# Output of a DFT surrogate for real and hypothetical materials (not simulated directly)

Crystal; Symmetry; Theory; Binding energy per atom relative to free atoms (SOC included) [eV/atom]
Gd3IrTe2; P21/m; ML-r2SCAN+rVV10; 5.26
orthorhombic CaPt₅Si₂; Immm; ML-r2SCAN; 5.49